Values estimated by a neural network for materials that may not exist (not first-principles results).

We ran ML-r2SCAN with HSE06 band edges on a calcium dopant on a scandium site in SrSc₂S₄ (Pnma) (in the growth environment that most promotes this defect) (remark: further charges may be stable) and found that its formation energy (E_F = E_g/2) is 0.25 eV.
We ran ML-r2SCAN+rVV10 with HSE06 band edges on Ce on Sn's site in SrSn3S4 (Pm) (in the growth that favours it most) (remark: further charges may be stable) and found that its formation energy (E_F = E_g/2) is 1.10 eV.